Learned estimates of DFT results for known or invented materials (not simulated directly)

Be₈F₃₆Pb₄Rb₉Tl₃ (space group P1̄)
functional: ML-r2SCAN shifted to the HSE06 gap + SOC
birefringence at long wavelengths: 0.0086